an ML model of the study of a defect (r2SCAN, against HSE06's band edges) gives Li substituting for Ca in Ca2ZnTe3 in Imm2 (remark: further charges may be stable) a ΔH_f of the defect at E_F = E_VBM + E_g/2 in its most favorable growth limit of 0.05 eV.
ML-HSE06 with spin–orbit coupling gives ZnTe/Zn0.5625Cd0.4375Se on InAs(001) (remark: this method failed a lab check) a valence-band edge of the first layer above that of the second layer of 0.65 eV.